# Properties predicted by machine learning for known or invented materials

Formula & Space group & Theory & Volume-specific absorption cross-section σ$_{abs}$/V of a small sphere in H₂O (700–1350 nm) [μm²/μm³] \\
\hline
ZrGa$_{2}$ & No. 63 & ML-DFT-r2SCAN & 4.87 \\
Zr3ZnIn5Au5 & Cm & ML-DFT-r2SCAN & 4.25 \\
Bi$_{3}$SbPd$_{8}$Au$_{4}$ & No. 123 & ML-DFT-r2SCAN & 4.52 \\
TiAg3Ru2W6 & R-3m & ML-r2SCAN+rVV10 & 3.34 \\
YNiTi$_{2}$ & No. 63 & ML-DFT-r2SCAN & 4.93 \\
NbGePd$_{2}$ & No. 123 & ML-DFT-r2SCAN & 4.57 \\
La$_{4}$SbSe$_{2}$S & No. 74 & ML-r2SCAN+rVV10 & 23.1 \\
K3LaGa9Cu3Ag8 & P4/mmm & ML-DFT-r2SCAN & 4.12 \\
LiMn$_{2}$As & No. 115 & ML-DFT-r2SCAN & 6.04 \\
Sr$_{2}$Au$_{4}$InSn$_{3}$ & No. 115 & ML-DFT-r2SCAN & 6.82 \\
Y$_{4}$GaSnO & No. 63 & ML-DFT-r2SCAN & 6.09 \\
Hf$_{14}$Zn$_{2}$Sn$_{3}$Ir$_{21}$ & No. 6 & ML-DFT-r2SCAN & 4.19 \\
Ta$_{5}$Nb$_{2}$W$_{5}$ & No. 12 & ML-DFT-r2SCAN & 4.94 \\
Ca$_{2}$CoNb$_{3}$ & No. 123 & ML-DFT-r2SCAN & 4.72 \\
Sc$_{4}$Ru$_{3}$Au & No. 123 & ML-DFT-r2SCAN & 5.85 \\
ordered Mg$_{7}$Al$_{0.5}$Ga$_{0.5}$ & No. 123 & ML-DFT-r2SCAN & 1.17 \\